Values estimated by a neural network for real and hypothetical materials (not first-principles results).

When a (1 0 1)-oriented surface of Nd<sub>3</sub>TaO<sub>7</sub> (space group Cmcm, No. 63) is calculated with ML-r²SCAN+rVV10 (remark: 4f levels left out), the ionization energy is 6.10 eV.
We ran ML-r²SCAN+rVV10 on the (211) surface of CuZn2AlSe4 (space group I-42m) and found that its ionization energy is 5.40 eV.
We ran ML-r²SCAN on a (0 0 1)-oriented surface of Rb<sub>6</sub>In<sub>2</sub>Si<sub>15</sub>Pd<sub>3</sub>S<sub>38</sub> (space group P4/n, No. 85) and found that its ionization energy is 4.74 eV.
We ran ML-r²SCAN on a (1 0 0)-oriented surface of MgZn<sub>2</sub>Se<sub>2</sub>S (space group Cmc2<sub>1</sub>, No. 36) and found that its ionization energy is 6.49 eV.